Surrogate-model predictions

crystal & theory & remark & work of separation W$_{sep}$ [J m-2] \\
\hline
cubic BaF$_{2}$ (110) covered by orthorhombic Rh$_{2}$S$_{3}$ (001) & surrogate r2SCAN+rVV10 & - & 0.55 \\
rhombohedral Ba$_{2}$NF (01$\bar{1}$2) covered by orthorhombic CaSO$_{4}$ (010) & surrogate r2SCAN+rVV10 & - & 0.29 \\
Rh (001)/rutile-type TiO$_{2}$ (100) stack & surrogate r2SCAN+rVV10 & this method failed a lab check: a work of adhesion's change between two substrates & 1.26 \\
Bi (0001)/YTaO$_{4}$ ($\bar{1}$11) stack & surrogate r2SCAN+rVV10 & this method failed a lab check: a work of adhesion's change between two substrates & 0.33 \\
Pd(111) on B-ended Ta2B(001) (CuAl2 structure) & surrogate r2SCAN+rVV10 & this method has passed no lab check, and failed one on pairs that react & 4.38 \\
Fm-3m Mg2Si(110) on P-3m1 SnS2(0001) & surrogate r2SCAN+rVV10 & - & 0.98 \\
face-centered cubic Al (100) covered by TiSi$_{2}$ (010) [Cmcm] & surrogate r2SCAN+rVV10 & - & 2.7 \\
I4/mcm Hf2Si(001) on Cmcm CaAg(010) & surrogate r2SCAN+rVV10 & - & 1.92 \\